# Machine-learning estimates for materials that may not exist

ML-DFT (r2SCAN) predicts that ordered Sn2.5Ge0.5Bi2 (#139) has a second-order elastic constant C66 of 47.5 GPa.

ML-r2SCAN+rVV10 gives Cr2 In3 Te6 Y1 (#12) a second-order elastic constant C66 of 22.4 GPa.

ML-DFT (r2SCAN) predicts that ordered Ba0.5Sr0.5Al (#123) has a second-order elastic constant C66 of 29.7 GPa.

ML-DFT (r2SCAN) predicts that Al9 In3 Sc1 (#12) has a second-order elastic constant C66 of 26.0 GPa.